Machine-learning estimates for materials that may not exist:

Task: estimate the ML-r2SCAN meta-GGA result for the (001) face of tetragonal Sr2Ta5O9 (strontium tantalum oxide) (No. 123).
Answer: meta-GGA (r2SCAN) adsorption energy for *O -1.8 eV

Q: What does an ML model of the study of adsorption in HSE06+D4 (starting from r²SCAN's structures) give for the (0001) face of hexagonal MgSb (magnesium antimonide) (No. 194)?
A: The sulfur adsorption energy E_ads at the HSE06-D4 level is -0.7 eV.

Q: What does an ML model of the study of adsorption in HSE06 (starting from r²SCAN's structures) give for the (114) face of monoclinic Ba2Pt6ZnGe (barium platinum zinc germanide) (No. 12)?
A: The E_ad of H using HSE06 is -0.8 eV.

Task: estimate the ML model of the study of adsorption in HSE06+D4 (starting from r²SCAN's structures) result for the (411) face of orthorhombic Zr5V2Mo3O23 (zirconium vanadium molybdenum oxide) (No. 46).
Answer: H2O adsorption energy (HSE06+D4) -1.3 eV

Q: What does an ML model of the study of adsorption in HSE06+D4 (starting from r²SCAN's structures) give for tetragonal Ni-Cu compound NiCu(001) surface (No. 129)?
A: The CO adsorption energy (HSE06+D4) is -1.2 eV.

Q: What does ML-RPBE give for cubic Zr-Pb compound Zr3Pb(110) surface (No. 199)?
A: The adsorption energy of atomic oxygen at the GGA-RPBE level is -3.0 eV.

Task: estimate the ML model of the study of adsorption in HSE06+D4 (starting from r²SCAN's structures) result for orthorhombic V2Ge3Ga3(101) surface (No. 51).
Answer: hydrogen adsorption energy E_ads at the HSE06-D4 level -0.4 eV

Task: estimate the ML-RPBE result for the (111) face of monoclinic Hf6Zr4CrN3 (hafnium zirconium chromium nitride) (No. 10).
Answer: CO adsorption energy (RPBE) -3.0 eV